Estimated by a model fitted to DFT

At the surrogate r2SCAN+rVV10 level, TiO₂ (101) [P4₂/mnm]/SrSb₂O₆ (101̄1) shows a work of interfacial separation of 1.3 J m-2.